Machine-learning estimates, not calculations

## rock-salt TbAs(100)/rock-salt LiI(110) junction
estimated r²SCAN+rVV10 results
remark: this method failed a lab check: work of separation
work of separation: 0.53 J m-2

## P-3m1 Ti2O(10-10) on R-3m PtCoO2(01-12)
estimated r²SCAN+rVV10 results
work of separation: 4.68 J m-2

## cubic BaMoO$_3$(100)/hexagonal LaGa$_2$(10-11) junction
estimated r²SCAN+rVV10 results
work of separation: 2.01 J m-2

## Immm V3B4(110) on P-3m1 Zr5Te6(11-20)
estimated r²SCAN+rVV10 results
work of separation: 2.53 J m-2

## hexagonal LaZn$_5$(0001)/tetragonal SrCu$_2$O$_2$(100) junction
estimated r²SCAN+rVV10 results
remark: this method failed a lab check: work of separation
work of separation: 1.62 J m-2

## P63/mmc Ti(0001) on P-3m1 HfSe2(0001)
estimated r²SCAN+rVV10 results
remark: this method failed a lab check: work of separation
work of separation: 1.76 J m-2

## Ca(001) on Si-ended Mo3Si(110) (A15 structure)
estimated r²SCAN+rVV10 results
remark: this method has passed no lab check, and failed one on pairs that react
work of separation: 2.18 J m-2

## CuPd(110)/rutile-type GeO$_2$(100)
estimated r²SCAN+rVV10 results
remark: this method failed a lab check: a work of adhesion's change between two substrates
work of separation: 0.85 J m-2

## tetragonal FeNi(001)/trigonal HfTe$_2$(0001) junction
estimated r²SCAN+rVV10 results
work of separation: 0.81 J m-2

## rock-salt TbAs(100)/orthorhombic LaYO$_3$(001) junction
estimated r²SCAN+rVV10 results
remark: this method failed a lab check: work of separation
work of separation: 1.05 J m-2

## B2 YAg(111)/paraelectric BaAl$_2$O$_4$(0001) junction
estimated r²SCAN+rVV10 results
remark: this method failed a lab check: work of separation
work of separation: 2.73 J m-2

## hexagonal Ti$_2$InN(0001)/δ-NbN(100) junction
estimated r²SCAN+rVV10 results
work of separation: 3.76 J m-2

## P63/mmc MoTe2(0001) on I-42d CuBSe2(101)
estimated r²SCAN+rVV10 results
work of separation: 0.42 J m-2

## trigonal MgAl$_2$C$_2$(10-11)/cubic NaF(100) junction
estimated r²SCAN+rVV10 results
work of separation: 1.04 J m-2

## hexagonal YB$_2$(11-20)/fcc Co(100) junction
estimated r²SCAN+rVV10 results
work of separation: 3.11 J m-2

## cubic Ho$_2$O$_3$(110)/cubic Y$_2$O$_3$(110) junction
estimated r²SCAN+rVV10 results
work of separation: 3.02 J m-2

## fcc Cu(111)/trigonal SrMg$_2$As$_2$(0001) junction
estimated r²SCAN+rVV10 results
remark: this method failed a lab check: work of separation
work of separation: 1.41 J m-2

## In(101)/diamond-type C(110)
estimated r²SCAN+rVV10 results
remark: this method failed its lab check
work of separation: 2.24 J m-2

## R-3m Y2C(10-14) on R-3c NdAlO3(01-12)
estimated r²SCAN+rVV10 results
remark: this method failed a lab check: work of separation
work of separation: 1.62 J m-2

## orthorhombic W$_2$C(101)/tetragonal FePt(101) junction
estimated r²SCAN+rVV10 results
work of separation: 3.82 J m-2

## I4/mmm WSi2(001) on Pbcn W2C(111)
estimated r²SCAN+rVV10 results
work of separation: 4.26 J m-2

## hexagonal Zr(10-11)/rhombohedral Ca$_2$AsI(0001) junction
estimated r²SCAN+rVV10 results
remark: this method failed a lab check: work of separation
work of separation: 0.75 J m-2

## trigonal Mg$_3$Nb$_6$O$_{11}$(10-10)/trigonal HfS$_2$(0001) junction
estimated r²SCAN+rVV10 results
work of separation: 1.07 J m-2

## Y(0001) on MoB2(10−14) (rhombohedral MoB2 structure)
estimated r²SCAN+rVV10 results
remark: this method has passed no lab check, and failed one on pairs that react
work of separation: 3.62 J m-2

## CsCl-type YbPd(110)/CsCl-type ThTe(110) junction
estimated r²SCAN+rVV10 results
work of separation: 1.8 J m-2

## cubic HoTl(100)/trigonal Ta$_2$C(10-10) junction
estimated r²SCAN+rVV10 results
work of separation: 4.25 J m-2

## Pm-3m LaZn(100) on R-3 BaSnF6(10-10)
estimated r²SCAN+rVV10 results
remark: this method failed a lab check: work of separation
work of separation: 2.34 J m-2

## monoclinic TiO(001)/tetragonal Nb$_3$Si$_2$(111) junction
estimated r²SCAN+rVV10 results
work of separation: 2.96 J m-2

## C15 PrMg$_2$(100)/anti-ThCr2Si2-type Gd$_2$BiO$_2$(001) junction
estimated r²SCAN+rVV10 results
work of separation: 2.4 J m-2

## hexagonal PrBr$_3$(10-10)/trigonal BeF$_2$(10-10) junction
estimated r²SCAN+rVV10 results
work of separation: 0.54 J m-2

## Td-WTe$_2$(001)/hexagonal Nb$_2$AlC(10-10) junction
estimated r²SCAN+rVV10 results
work of separation: 0.89 J m-2

## cubic Ca$_3$BiN(110)/orthorhombic Si$_2$N$_2$O(110) junction
estimated r²SCAN+rVV10 results
work of separation: 1.8 J m-2